tetragonal SrCd2ZnSe4 [I-4, No. 82]; ML-HSE06; ion-clamped dielectric constant 5.54
orthorhombic La2ThS5 [Pnma, No. 62]; ML-HSE06; ion-clamped dielectric constant 6.71
monoclinic KPuO(AsO4) [C2/c, No. 15]; ML-HSE06; ion-clamped dielectric constant 3.26
orthorhombic CdH2 [Ibam, No. 72]; ML-r2SCAN; clamped-ion permittivity ε_∞ computed with the r2SCAN functional 4.94
monoclinic C16H13BrOS [Cc, No. 9]; ML-r2SCAN; clamped-ion permittivity ε_∞ computed with the r2SCAN functional 3.12
orthorhombic ScAg5Sb2Se7 [Cmc21, No. 36]; ML-r2SCAN; ion-clamped dielectric constant 10.3
hexagonal sodium iodide (NaI) [P63mc, No. 186]; ML-HSE06; ion-clamped dielectric constant 2.70
rhombohedral Ca2NI [R-3m, No. 166]; ML-r2SCAN; clamped-ion permittivity ε_∞ computed with the r2SCAN functional 5.06
monoclinic HfScGaO5 [C2/c, No. 15]; ML-r2SCAN; ion-clamped dielectric constant 3.98
monoclinic Cs3Ga2AlTe6 [C2/c, No. 15]; ML-r2SCAN; clamped-ion permittivity ε_∞ computed with the r2SCAN functional 5.13
Na3LiNiSeO6 [C2]; ML-PBEsol+U; ion-clamped dielectric constant 3.65
tetragonal Nd2Cd2GeSe7 [I-4, No. 82]; ML-HSE06; ion-clamped dielectric constant 7.41
orthorhombic NaCuS4 [P212121, No. 19]; ML-r2SCAN; clamped-ion permittivity ε_∞ computed with the r2SCAN functional 5.98
orthorhombic K4Cu2Te2S [Pbcn, No. 60]; ML-r2SCAN; ion-clamped dielectric constant 3.98
trigonal ordered Sc0.75In0.25N [P-3m1, No. 164]; ML-r2SCAN and HSE06; ion-clamped dielectric constant 7.55
monoclinic Cu2Hg2CdBe3Ga2Te10 [C2, No. 5]; ML-r2SCAN; clamped-ion permittivity ε_∞ computed with the r2SCAN functional 9.8
tetragonal rubidium indium selenide (RbInSe2) [I4/mcm, No. 140]; ML-r2SCAN; clamped-ion permittivity ε_∞ computed with the r2SCAN functional 5.04
tetragonal Na6LiTa3W3N24 [I4/mmm, No. 139]; ML-r2SCAN; clamped-ion permittivity ε_∞ computed with the r2SCAN functional 4.91
tetragonal ordered Hg0.5Cd0.5GeTe2 [I-4, No. 82]; ML-HSEsol; ion-clamped dielectric constant 12.6
monoclinic K2Na4Co3Si3O12 [P21, No. 4]; ML-r2SCAN+U and HSE06; ion-clamped dielectric constant 2.60
triclinic TeSeO5 [P-1, No. 2]; ML-r2SCANh; ion-clamped dielectric constant 3.97
tetragonal Ca5Lu2Fe2Cu4O13 [P4/mmm, No. 123]; ML-r2SCAN+U; ion-clamped dielectric constant 4.87
Sc2AlMoO6 [R3]; ML-HSE06, on the structure from r2SCAN+U; ion-clamped dielectric constant 4.38
tetragonal Rb2PtGeTe4 [I4/mcm, No. 140]; ML-r2SCAN; ion-clamped dielectric constant 7.37
monoclinic NaVOF4 [P21/c, No. 14]; ML-HSE06; ion-clamped dielectric constant 2.24
Lu4Al4As3C3N [Cmc21]; ML-HSE06; ion-clamped dielectric constant 9.7
orthorhombic K2HgTeI2 [Cmc21, No. 36]; ML-r2SCAN and r2SCAN+rVV10; ion-clamped dielectric constant 4.06
tetragonal ordered Mg0.25Zn0.25Cd0.5S [I-42m, No. 121]; ML-HSE06; ion-clamped dielectric constant 4.77
cubic rubidium fluoride (RbF) [Fm-3m, No. 225]; ML-HSE06; ion-clamped dielectric constant 1.99
monoclinic BVO4 [C2/m, No. 12]; ML-HSE06; ion-clamped dielectric constant 4.66
tetragonal BaAgF4 [I4/mcm, No. 140]; ML-r2SCAN and HSE06; ion-clamped dielectric constant 2.46
trigonal KLiOsBr6 [P-31c, No. 163]; ML-r2SCAN and r2SCAN+rVV10; ion-clamped dielectric constant 4.17